{"compound": "La1 P3 Si1", "space_group": "P2_1/c", "system": "N_P, optimal growth conditions for forming the defect", "method": "ML-r²SCAN with HSE06 band edges", "remark": "further charges may be stable", "defect formation energy with E_F halfway between the VBM and CBM [eV]": 1.51}
{"compound": "amorphous Co68Al32 oxide", "method": "ML-r²SCAN with HSE06's shift", "remark": "a learned potential made the glass; this method failed a lab check", "estimated Tauc gap [eV]": 3.87}
{"compound": "Cs2 O5 Pu1(101) surface", "space_group": "P4/mmm", "system": "from the bulk band edges", "method": "ML-HSE", "ionisation energy [eV]": 5.27}
{"compound": "Ca1 Cd1 O2", "space_group": "R-3m", "method": "ML-r²SCAN", "estimated bandgap [eV]": 2.49}
{"compound": "Li1 Sn1 Te6 Y6", "space_group": "Pnnn", "method": "ML-r²SCAN", "estimated bandgap [eV]": 0.00}
{"compound": "Fe3Si/Ge(111) interface", "method": "ML-r²SCAN", "energy per unit interface area [J/m2]": 1.91}
{"compound": "Ge1 Sc1 V1(110) surface", "space_group": "I4/mmm", "method": "ML-r²SCAN", "work function φ [eV]": 3.73}
{"compound": "Cd3P2", "space_group": "P42/nmc", "system": "Ir on Cd's site", "method": "an ML model of the study of a defect (r²SCAN, against HSE06's band edges)", "remark": "further charges may be stable", "formation energy of the defect with the Fermi level at mid-gap, under growth conditions that favour it [eV]": 2.05}
{"compound": "Gd3 O12 Sc5", "space_group": "Ia-3d", "method": "ML-HSE06+D3", "static dielectric constant ε_0": 18.7}
{"compound": "B1 Te1", "space_group": "R-3", "method": "ML-r²SCAN+rVV10", "average lattice thermal conductivity κ_L at 300 K without isotope scattering (Boltzmann transport equation, r2SCAN) [W m-1 K-1]": 51}
{"compound": "Ca2TlTaO6", "space_group": "C2/m", "system": "neutral O vacancy, O-rich", "method": "ML-r²SCAN", "formation energy E_f [eV]": 2.64}
{"compound": "Ir1 La6 N4 Pt2 V9", "space_group": "P-4m2", "method": "ML-r²SCAN", "bulk modulus [GPa]": 122}
{"compound": "N9 Nd8 Ta2 Te1(103) surface", "space_group": "P4/nmm", "method": "ML-GGA-PBEsol", "work function φ [eV]": 2.63}
{"compound": "C2H6O6Pb", "space_group": "R-3m", "method": "ML-r²SCAN+rVV10", "hole effective mass m_h* [m0]": 2.07}
{"compound": "a-Sr0.9Zr0.1O1.1/GaN gate stack", "method": "ML-r²SCAN with hybrid band edges", "remark": "a learned potential made the glass; this method failed a lab check", "conduction-band offset ΔE_c (Sr0.9Zr0.1O1.1 relative to GaN) [eV]": 1.19}
{"compound": "C4H4Li2O6", "space_group": "C2", "method": "ML-r²SCAN", "modulus of rigidity (G) [GPa]": 16.8}
{"compound": "YB2(11-20)/PdF4(100) stack", "method": "ML-r²SCAN+rVV10 with HSE06 band edges", "remark": "this method failed a lab check", "E_c − E_F at the interface [eV]": 0.91}
{"compound": "AlLaBOxNy glass (Al:La:B = 54:39:7, O:N = 85:15)", "method": "ML-r²SCAN+rVV10", "remark": "a learned potential made the glass", "tensile modulus [GPa]": 98}
{"compound": "Eu2 O6 W1", "space_group": "P2_12_12_1", "system": "T = 300 K", "method": "ML-r²SCAN", "κ_L (isotopically pure) [W m-1 K-1]": 3.20}
{"compound": "C6H6N4O4", "space_group": "P-1", "method": "ML-r²SCAN+rVV10", "hole effective mass m_h* [m0]": 6.1}
{"compound": "fcc Pd", "system": "Ge as a dilute alloying solute", "method": "ML-r²SCAN", "enthalpy of dissolution of the solute from its elemental form [eV]": -1.45}
{"compound": "As1 H1 N1 Ti3", "space_group": "Cmcm", "method": "ML-r²SCAN", "room-temperature resistivity [μΩ-cm]": 45.2}
{"compound": "Co2MnAl(100) covered by Hf(0001), lattice match 2", "method": "ML-r²SCAN+rVV10", "remark": "this method failed a lab check", "work of interfacial separation [J/m2]": 5.24}
{"compound": "Ba1 Ge1 Li2 S4(110) surface", "space_group": "I-42m", "system": "from the bulk band edges", "method": "ML-HSE", "ionisation energy [eV]": 5.58}
{"compound": "ordered BaIn0.5Ga3.5(001) surface", "space_group": "P-4m2", "method": "ML-r²SCAN", "work function φ [eV]": 2.57}
{"compound": "C2 Gd2 O21 Ti7", "space_group": "P-1", "method": "ML-HSE", "estimated bandgap [eV]": 4.18}
{"compound": "TiRu(110)/CaF2(111) stack", "method": "ML-r²SCAN+rVV10 with HSE06 band edges", "remark": "this method failed a lab check", "E_c − E_F at the interface [eV]": 2.74}
{"compound": "amorphous Sb24Se62S14", "method": "an ML model of a learned potential", "density [g/cc]": 4.65}
{"compound": "bilayer of LuOI", "method": "ML-r²SCAN+rVV10", "remark": "this method failed a lab check", "interlayer separation energy [J/m2]": 0.265}
{"compound": "RuAl(110) on TiO2-ended BaTiO3(001) (cubic perovskite structure)", "method": "ML-r²SCAN+rVV10 with HSE06 band edges", "E_c − E_F at the interface [eV]": 0.11}
{"compound": "BiNbO4(010)/Ta3N5(001) heterojunction, lattice match 3", "method": "ML-r²SCAN+rVV10 with HSE06 band edges", "valence band offset (BiNbO4 relative to Ta3N5) [eV]": -1.80}
{"compound": "KNaLaNbO5", "space_group": "P4/nmm", "method": "ML-HSE", "high-frequency dielectric constant ε_∞": 3.21}